| crystal | functional | remark | result |
|---|---|---|---|
| Si28.7Mg4.5Ta1.4O65.4 glass | ML-r2SCAN meta-GGA | a learned potential made the glass | estimated energy gap including band tails 4.26 eV |
| gallium-silicon-arsenic-tellurium glass (42 at.% Ga, 10 at.% Si, 20 at.% As and 28 at.% Te) | ML-HSE06 hybrid DFT | a learned potential made the glass | estimated energy gap excluding band tails 1.79 eV |
| Sc23.3Mg10.4Ta7.9O45N13.4 glass | ML-HSE06 hybrid DFT | a learned potential made the glass | estimated energy gap including band tails 3.88 eV |
| amorphous Si45Mg32Al16La7 oxynitride with 21% N | ML-HSE06 hybrid DFT | a learned potential made the glass | estimated energy gap including band tails 4.40 eV |
| Si0.77La0.23O1.885 glass | ML-r2SCAN meta-GGA | a learned potential made the glass | estimated energy gap including band tails 4.52 eV |
| La26.6Si12.5O53N7.9 glass | ML-HSE06 hybrid DFT | a learned potential made the glass | estimated energy gap including band tails 4.40 eV |
| germanium-silicon-arsenic-selenium glass (13 at.% Ge, 12 at.% Si, 21 at.% As and 54 at.% Se) | ML-r²SCAN+D3 | a learned potential made the glass | estimated energy gap excluding band tails 1.76 eV |
| Al21.9Si15.8O57.9N4.4 glass | ML-HSE06 hybrid DFT | a learned potential made the glass | estimated energy gap including band tails 4.88 eV |
| amorphous Ge52As12S36 | ML-HSE06 hybrid DFT | a learned potential made the glass | estimated energy gap excluding band tails 1.71 eV |
| Ti17.6Si9.3Y7.6O65.4 glass | ML-HSE06 hybrid DFT | a learned potential made the glass | estimated energy gap including band tails 4.33 eV |
| germanium-silicon-arsenic-tellurium glass (21 at.% Ge, 9 at.% Si, 25 at.% As and 45 at.% Te) | ML-HSE06 hybrid DFT | a learned potential made the glass | estimated energy gap excluding band tails 1.43 eV |
| germanium-antimony-selenium-sulfur glass (16 at.% Ge, 24 at.% Sb, 36 at.% Se and 24 at.% S) | ML-r²SCAN+D3 | a learned potential made the glass | estimated energy gap excluding band tails 1.81 eV |
| Y22.8Sc8.2Ta6.4O62.5 glass | ML-r2SCAN meta-GGA | a learned potential made the glass | estimated energy gap including band tails 4.02 eV |
| germanium-silicon-tellurium-sulfur glass (42 at.% Ge, 7 at.% Si, 34 at.% Te and 17 at.% S) | ML-r²SCAN+D3 | a learned potential made the glass | estimated energy gap excluding band tails 1.20 eV |
| amorphous As46Ta32Mg22 oxide | ML-HSE06 hybrid DFT | a learned potential made the glass | estimated energy gap including band tails 4.68 eV |
| Ti33.9O62.8N3.3 glass | ML-r2SCAN meta-GGA | a learned potential made the glass | estimated energy gap including band tails 2.43 eV |